BaBe4TiS(PS4)4 (P4212) by ML-r2SCAN+U → G 14.4 GPa
NbMgRhIr (Pmmm) by ML-DFT-r2SCAN → G 79 GPa
ZnCuAs (P4/nmm) by ML-r2SCAN+rVV10 → G 29.6 GPa
Ga4SiAg12GeTe3 (P1) by ML-r2SCAN+rVV10 → G 18.4 GPa
MgSc4O6 (P321) by ML-r2SCAN+rVV10 → G 96 GPa
Mn3Rh3Ga2 (Pmmm) by ML-DFT-r2SCAN → G 75 GPa
Mg2Zr2Nb3AlSn4 (Cmcm) by ML-DFT-r2SCAN → G 68 GPa
LaPd6Hf4 (P-6m2) by ML-DFT-r2SCAN → G 34.6 GPa
Sb3Te6Ir2Ru3 (Pmn21) by ML-r2SCAN+rVV10 → G 81 GPa
TiNi5 (P-62m) by ML-DFT-r2SCAN → G 83 GPa
CrBi2Rh9O18 (Pccn) by ML-r2SCAN+U → G 85 GPa
KLiMnSe2O6 (P21) by ML-r2SCAN+U → G 16.2 GPa
La4Y3ScSe8 (R-3m) by ML-r2SCAN+rVV10 → G 37.3 GPa
Sr3Zn2Si2N6 (C2/c) by ML-DFT-r2SCAN → G 65 GPa
Sc15Os5C19 (P-1) by ML-DFT-r2SCAN → G 114 GPa
HfZrGe2 (Amm2) by ML-DFT-r2SCAN → G 73 GPa
RbNbTe2 (P-1) by ML-r2SCAN+rVV10 → G 20.8 GPa
V2IrMn3 (Pmm2) by ML-DFT-r2SCAN → G 83 GPa
Zn5Cu5Se8O2 (I-4) by ML-DFT-r2SCAN → G 20.0 GPa
C4H8Cs2N4NiO10 (P21/c) by ML-r2SCAN+U+rVV10 → G 10.9 GPa
Ir3PbSn5 (C2/c) by ML-DFT-r2SCAN → G 33.7 GPa
La3Co2 (R-3) by ML-r2SCAN+rVV10 → G 9.9 GPa
Ba3Tl2Cu3Ti4O12 (C2/m) by ML-r2SCAN+U → G 36.7 GPa
TiMnFeAl (F-43m) by ML-DFT-r2SCAN → G 70 GPa
Ca3Mg2Tl2Si9Rh17 (Pmmm) by ML-DFT-r2SCAN → G 74 GPa
CaCo2TiP (I4mm) by ML-DFT-r2SCAN → G 63 GPa
InGa6Mo6Se9 (R-3) by ML-DFT-PBEsol → G 31.1 GPa
Pd3Zn5Si (Pnma) by ML-r2SCAN+rVV10 → G 36.6 GPa
Li2Sr3Te2F4 (I4/mmm) by ML-DFT-r2SCAN → G 27.3 GPa
TbBiO2F2 (P21/m) by ML-r2SCAN+rVV10 → G 43.4 GPa
Ta2Nb9Cr2Ni9Ge2 (R3m) by ML-DFT-r2SCAN → G 95 GPa
Sc2InB2 (Pnnm) by ML-DFT-r2SCAN → G 82 GPa